Calculated results with some random noise added

At the approximate HSE06 level, Sn on the Hf site neighboring Y on the Hf site (SnHf–YHf) in monoclinic HfO<sub>2</sub> in P2<sub>1</sub>/c shows a (-3/-1) thermodynamic transition level above the valence band edge of 4.53 eV.
At the approximate HSE06 level, C on the O site neighboring Mg on the Al site (CO–MgAl) in alpha-Al<sub>2</sub>O<sub>3</sub> in R-3c shows a (-1/0) thermodynamic transition level above the valence band edge of 2.87 eV.
According to approximate HSE06, S on the O site neighboring Zn on the Ga site (SO–ZnGa) in monoclinic Ga<sub>2</sub>O<sub>3</sub> has a (+1/+3) thermodynamic transition level above the valence band edge of 2.15 eV.